Task: estimate the ML-r²SCAN and r²SCAN+rVV10 result for Ba2GeTe2Se2 (P21/m).
Answer: electronic permittivity 6.38

Task: estimate the ML-HSE06 hybrid DFT result for Na2CuTlF7 (Pnma).
Answer: electronic permittivity 2.30

Task: estimate the ML-r2SCAN meta-GGA result for BaGe2O5 (Pnma).
Answer: electronic permittivity 3.11

Q: What does ML-r2SCAN meta-GGA give for Ti2ZnSe4O13 (P-42_1m)?
A: The electronic permittivity is 4.16.

Q: What does ML-r²SCAN and HSE06 give for Y3BeCrS7 (P1)?
A: The electronic permittivity is 6.66.

Task: estimate the ML-HSE06 hybrid DFT result for Ca3Al2As4 (Pnnm).
Answer: electronic permittivity 8.4

Task: estimate the ML-HSE06 hybrid DFT result for Ag8Rh7SbS16 (Cm).
Answer: electronic permittivity 11.2

Task: estimate the ML-HSE06 hybrid DFT result for CaCl2 (R-3m).
Answer: electronic permittivity 2.66